At the ML model of the study of adsorption in HSE06+D4 (starting from r2SCAN's structures) level, the As2 Cd2 S1 Sr2 (11-20) surface (space group R-3m) shows an adsorption energy ΔE_N calculated with HSE06+D4 of 1.54 eV.

According to an ML model of the study of adsorption in HSE06 (starting from r2SCAN's structures), the (102) surface of HgGa2SnAs4 (space group I-42m) has a hybrid-DFT (HSE06) adsorption energy for *O of 1.11 eV.

At the ML model of the study of adsorption in HSE06+D4 (starting from r2SCAN's structures) level, the Gd2 La7 N31 Zr23 (100) surface (space group Pm-3m) shows an adsorption energy ΔE_H calculated with HSE06+D4 of -0.78 eV.

According to ML-RPBE, the (111) surface of Ta2N3 (space group P-4m2) has a RPBE adsorption energy of O of -0.96 eV.

At the ML model of the study of adsorption in HSE06+D4 (starting from r2SCAN's structures) level, the (110) surface of Ru5Ni4 (space group I4/mmm) shows an adsorption energy ΔE_O calculated with HSE06+D4 of -0.40 eV.

According to ML-RPBE, the (100) surface of Zr3GaC4 (space group Pm-3m) has a ΔE_OH* (RPBE) of -0.54 eV.

According to an ML model of the study of adsorption in HSE06 (starting from r2SCAN's structures), the Ir4 Nb3 V1 (001) surface (space group P2/m) has a hybrid-DFT (HSE06) adsorption energy for *H of -0.84 eV.

At the ML-RPBE level, the Co5 Mn2 V1 (100) surface (space group Amm2) shows a RPBE adsorption energy of O of -1.07 eV.

At the ML model of the study of adsorption in HSE06 (starting from r2SCAN+rVV10's structures) level, the Ag1 Au11 Pd20 Si4 Ti4 (001) surface (space group P-1) shows a hybrid-DFT (HSE06) adsorption energy for *S of -0.24 eV.

At the ML-RPBE level, the As1 Ga4 P3 (001) surface (space group I-42m) shows a RPBE adsorption energy of H of 0.23 eV.

At the ML model of the study of adsorption in HSE06 (starting from r2SCAN's structures) level, the Ag1 Pd3 Se1 (111) surface (space group Pa-3) shows a hybrid-DFT (HSE06) adsorption energy for *H of -0.59 eV.

According to ML-RPBE, the C1 Ge3 Mo2 Nb3 (10-12) surface (space group P63/mcm) has a RPBE adsorption energy of O of -1.33 eV.

According to ML-DFT (r2SCAN), the Ge2 Ni2 Th1 (103) surface (space group I4/mmm) has an E_ads(O) from r2SCAN of -1.54 eV.

According to ML-RPBE, the Ca3 N4 Pt6 Ti12 (03-1) surface (space group P1) has a ΔE_OH* (RPBE) of -2.14 eV.

At the ML model of the study of adsorption in HSE06 (starting from r2SCAN's structures) level, the (001) surface of Hg3Ru2O7 (space group I4/mmm) shows a hybrid-DFT (HSE06) adsorption energy for *H of -0.61 eV.

At the ML model of the study of adsorption in HSE06+D4 (starting from r2SCAN's structures) level, the Ba6 Ni1 Rh1 (0001) surface (space group R-3) shows an adsorption energy ΔE_H calculated with HSE06+D4 of -0.72 eV.

According to ML-RPBE, the Hf2 N1 (111) surface (space group P42/mnm) has a ΔE_CO* (RPBE) of -2.90 eV.

According to an ML model of the study of adsorption in HSE06 (starting from r2SCAN's structures), the (111) surface of HfSiS (space group P4/nmm) has a hybrid-DFT (HSE06) adsorption energy for *H of -0.17 eV.

According to ML-DFT (r2SCAN), the Nb2 Se1 (001) surface (space group C2/m) has a r²SCAN adsorption energy of NH3 of -0.88 eV.

At the ML-RPBE level, the Ba2 Co1 H6 (331) surface (space group Fm-3m) shows a RPBE adsorption energy of H of -0.16 eV.

At the ML-RPBE level, the Ca2 N2 Sr1 (01-11) surface (space group P-3m1) shows a RPBE adsorption energy of N of 0.66 eV.

According to ML-DFT (r2SCAN), the (100) surface of Zr2RhSi (space group P21/m) has an E_ads(H) from r2SCAN of -0.83 eV.

At the ML-DFT (r2SCAN) level, the La3 Pt1 Si3 (011) surface (space group Imm2) shows a r²SCAN adsorption energy of H2O of -0.90 eV.

At the ML model of the study of adsorption in HSE06+D4 (starting from r2SCAN's structures) level, the (10-1) surface of Y4RuRh (space group C2/c) shows an adsorption energy ΔE_S calculated with HSE06+D4 of -3.62 eV.